Machine-learning estimates, not calculations

[surrogate r2SCAN+rVV10] NdCd(100) on a LaCu₂(0001) substrate: work of separation = 2.61 J/m²
[surrogate r2SCAN+rVV10] Ce(001) bonded to B-terminated VB₂(0001) (aluminium diboride structure) (remark: this method has passed no lab check, and failed one on pairs that react): work of separation = 4.4 J/m²
[surrogate r2SCAN+rVV10] Pt(001) bonded to Ti-terminated Ti₅Si₃(0001) (Mn5Si3 structure) (remark: this method has passed no lab check, and failed one on pairs that react): work of separation = 5.86 J/m²
[surrogate r2SCAN+rVV10] CaTi₂O₄(001) on a Ca₂SnO₄(010) substrate (remark: this method failed a lab check: work of separation): work of separation = 2.71 J/m²
[surrogate r2SCAN+rVV10] Immm Na2PtO2(010) on P-3m1 HfSe2(0001): work of separation = 0.57 J/m²
[surrogate r2SCAN+rVV10] Cd(0001) bonded to SiO₂(101) (α-cristobalite structure) (remark: this method failed a lab check: a work of adhesion's change between two substrates): work of separation = 0.27 J/m²
[surrogate r2SCAN+rVV10] Tl(0001) bonded to NiSi₂(111) (fluorite structure) (remark: this method has passed no lab check, and failed one on pairs that react): work of separation = 1.23 J/m²
[surrogate r2SCAN+rVV10] Pca21 PtGeSe(010) on Fdd2 Ba3P4(110): work of separation = 0.95 J/m²
[surrogate r2SCAN+rVV10] Zr₂Ni(110) on a Rb₂Te(111) substrate (remark: this method failed a lab check: work of separation): work of separation = 0.67 J/m²
[surrogate r2SCAN+rVV10] Ni₃Sn₄(001) on a KGa₃(112) substrate (remark: this method failed a lab check: work of separation): work of separation = 1.47 J/m²
[surrogate r2SCAN+rVV10] Y(0001) bonded to Ta-terminated TaN(10−11) (tungsten carbide structure) (remark: this method has passed no lab check, and failed one on pairs that react): work of separation = 3.1 J/m²
[surrogate r2SCAN+rVV10] FePt(001) on a MnIr(110) substrate: work of separation = 4.73 J/m²
[surrogate r2SCAN+rVV10] FeRh(100) on a Cu(100) substrate: work of separation = 3.4 J/m²
[surrogate r2SCAN+rVV10] I41md NbP(101) on Fm-3m BaS(100) (remark: this method failed a lab check: work of separation): work of separation = 0.94 J/m²
[surrogate r2SCAN+rVV10] Be(0001) bonded to V-terminated SrVO₃(001) (cubic perovskite structure) (remark: this method has passed no lab check, and failed one on pairs that react): work of separation = 1.62 J/m²
[surrogate r2SCAN+rVV10] BaF₂(111) on a ZnTe(111)A substrate: work of separation = 0.5 J/m²
[surrogate r2SCAN+rVV10] FeAl₆(001) on a CrN(100) substrate (remark: this method failed a lab check: work of separation): work of separation = 1.62 J/m²
[surrogate r2SCAN+rVV10] TiSi₂(010) (Fddd) on a TaN(10-10) (P-6m2) substrate: work of separation = 2.1 J/m²
[surrogate r2SCAN+rVV10] Pbcn W2C(010) on P4/mmm CuAu(101): work of separation = 3.59 J/m²
[surrogate r2SCAN+rVV10] FeS₂(100) on a ZnAl₂Se₄(100) substrate: work of separation = 0.54 J/m²
[surrogate r2SCAN+rVV10] Ti(0001) bonded to CoSi₂(110) (fluorite structure) (remark: this method has passed no lab check, and failed one on pairs that react): work of separation = 4.61 J/m²
[surrogate r2SCAN+rVV10] HfGe₂(010) on a TaAs₂(20-1) substrate: work of separation = 2.31 J/m²
[surrogate r2SCAN+rVV10] Ni(111) on a MgAl₂C₂(0001) substrate (remark: this method failed a lab check: work of separation): work of separation = 2.38 J/m²
[surrogate r2SCAN+rVV10] CoAl(110) on a CdBr₂(0001) substrate (remark: this method failed a lab check: work of separation): work of separation = 0.19 J/m²